ML estimates for materials that may not exist (not first-principles results).

The (110) surface plane of orthorhombic CoAuGe₂ in Pmc2₁, orthorhombic was studied in ML-RPBE, where its E_ad of S using RPBE equals -0.58 eV.
Within ML-r2SCAN, orthorhombic LiWO₂(AsO₄) in Pna2₁, orthorhombic is found to have an estimated electronic band gap of 3.49 eV.
Within ML-HSE06 + spin-orbit coupling, the interface of InₓAl₁₋ₓAs (x = 0.875) with GaAs₁₋ₓSbₓ (x = 0.9375) on a (110) GaSb substrate (remark: this method failed a lab check) is found to have a conduction band discontinuity ΔE_c (positive if higher in GaAs₀.₀₆₂₅Sb₀.₉₃₇₅) of 0.70 eV.
N at the O position in tetragonal LuVO₄ in I4₁/amd, tetragonal (in the growth environment that most promotes this defect) was studied in ML-r²SCAN with HSE06 band edges (remark: further charges may be stable), where its formation energy for E_F in the middle of the band gap equals 3.02 eV.
Within ML-r²SCAN+rVV10, a TaB₂(0001) (P6/mmm)/MoB₂(101̄4) (R3̄m) junction, coincidence cell 2 (remark: this method failed a lab check) is found to have a work of separation of 5.09 J/m2.
PbSnO3 in Cm was studied in ML-r2SCAN, where its electronic dielectric constant equals 5.24.
Within ML-HSE06 + spin-orbit coupling, In0.5Al0.5As/Hg0.25Cd0.75Se on GaSb(001) (remark: this method failed a lab check) is found to have a valence band discontinuity ΔE_v (positive if higher in In₀.₅Al₀.₅As) of 0.48 eV.
Cd at the In position in orthorhombic NaInO₂ in P2₁2₁2₁, orthorhombic was studied in an ML model of the study of a defect (r²SCAN+rVV10, against HSE06's band edges) (remark: further charges may be stable), where its defect formation energy at mid-gap under the most favorable growth conditions equals 1.09 eV.
the interface of InₓGa₁₋ₓAs (x = 0.875) with In₀.₁₂₅Ga₀.₈₇₅P₀.₈₇₅Sb₀.₁₂₅ on a (001) GaAs substrate was studied in ML-HSE06 + spin-orbit coupling (remark: this method failed a lab check), where its valence band discontinuity ΔE_v (positive if higher in In₀.₈₇₅Ga₀.₁₂₅As) equals 0.41 eV.
Within ML-r2SCAN, tetragonal CoRu₅Cu₄ in P4/mmm, tetragonal is found to have a plasma frequency of 5.05 eV.
The (112̄0) surface plane of trigonal Zr₂O₃ in P3̄m1, trigonal was studied in ML-r2SCAN, where its electron work function equals 2.97 eV.
The (100) surface plane of triclinic CsTbInAgPbO₆ in P1̄, triclinic was studied in ML-r2SCAN (remark: 4f levels left out), where its ionisation energy equals 3.73 eV.
CaNi2In9 in P6/mmm was studied in ML-r2SCAN, where its estimated electronic band gap equals 0.00 eV.
Within ML-r²SCANh, rhombohedral AgScS₂ in R3m, rhombohedral is found to have a static k value of 16.9.
orthorhombic Be₃ZnSb₈ in P2₁2₁2, orthorhombic was studied in ML-r2SCAN, where its incompressibility equals 49.6 GPa.
tetragonal Ca₂In₃BiW₂N₅ in P4/nmm, tetragonal was studied in ML-r2SCAN, where its incompressibility equals 78 GPa.
the interface of SrTiO₃ with CaHfO₃ on a (001) SrTiO₃ substrate was studied in an ML model of a dielectric-dependent hybrid + spin-orbit coupling (remark: this method failed a lab check), where its conduction band discontinuity ΔE_c (positive if higher in CaHfO₃) equals 2.65 eV.
A dilute In solute in Ir in Fm-3m was studied in ML-r2SCAN, where its solution enthalpy referenced to the pure solute element equals 0.51 eV.
cubic Er₆Cu₁₆Be₇ in Fm3̄m, cubic was studied in ML-r2SCAN, where its ρ(300 K) equals 58 μΩ·cm.
Within ML-r²SCAN+rVV10, tetragonal AgYHgGeSe₄ in I4̄, tetragonal is found to have a shear modulus μ of 9.6 GPa.
a SrMg₂N₂(0001) (P3̄m1)/MgO(100) (Fm3̄m) junction was studied in ML-r²SCAN+rVV10 (remark: this method failed a lab check), where its work of separation equals 1.17 J/m2.
monoclinic C₆H₉Cl₃O₃ in P2₁, monoclinic was studied in ML-r2SCAN, where its conduction-band effective mass equals 4.8 mₑ.
Within ML-r²SCAN and r²SCAN+rVV10, triclinic ordered GeTe₁.₅S₀.₅ in P1, triclinic is found to have a static k value of 13.4.
Within ML-r²SCAN with HSE06 band edges, Zn vacancy in Zn2AuGaSe4 in I-42m (in the growth that favours it most) (remark: further charges may be stable) is found to have a formation energy for E_F in the middle of the band gap of 0.63 eV.